Estimates for ideal, clean interfaces

[ML-r²SCAN+rVV10] scandium diboride (0001) (P6/mmm)/calcium tungstate (001) (I41/a) (remark: this method failed a lab check: work of separation): work of separation W_sep = 1.97 J/m²
[ML-r²SCAN+rVV10] palladium monogermanide (011) (Pnma)/SrPd5(10-10) (P6/mmm): work of separation W_sep = 3.38 J/m²
[ML-r²SCAN+rVV10] SrO-terminated cubic perovskite-type strontium titanate (001)/ruthenium(0001) interface (remark: this method failed a lab check: a work of adhesion's change between two substrates): work of separation W_sep = 0.88 J/m²
[ML-r²SCAN+rVV10] iron platinum (001) (P4/mmm)/yttrium sesquicarbide (100) (I-43d): work of separation W_sep = 2.69 J/m²
[ML-r²SCAN+rVV10] Cu2SnTe3(101) (Imm2)/dysprosium dihydride (111) (Fm-3m): work of separation W_sep = 1.27 J/m²
[ML-r²SCAN+rVV10] manganese aluminum (001) (P4/mmm)/tin dioxide (100) (P42/mnm) (remark: this method failed a lab check: work of separation): work of separation W_sep = 3.04 J/m²
[ML-r²SCAN+rVV10] zirconium monotelluride (10-11) (P-6m2)/cobalt monosilicide (110) (P213): work of separation W_sep = 2.55 J/m²
[ML-r²SCAN+rVV10] Cr(110) on B-ended HfB2(0001) (aluminium diboride structure) (remark: this method has passed no lab check, and failed one on pairs that react): work of separation W_sep = 5.57 J/m²